# Values estimated by a neural network for real and hypothetical materials

Formula & Theory & Remark & Result \\
\hline
amorphous TeO2-SrO-Al2O3 (molar ratio 51.4:39.3:9.3) & ML-r²SCAN & a learned potential made the glass & static dielectric constant 12.9 \\
orthorhombic Ca3SiO(001)/orthorhombic GeSe(100) interface & ML-r2SCAN+rVV10 & this method failed a lab check & interface separation energy 1.05 J/m^2 \\
TiS2/monolayer h-BN contact & ML-r2SCAN+rVV10 & - & unrelaxed work of adhesion 0.27 J/m^2 \\
crystalline NbAuC2 on top of amorphous HfSiO4 & ML-r²SCAN & a learned potential made the glass; this method failed a lab check & EWF 4.75 eV \\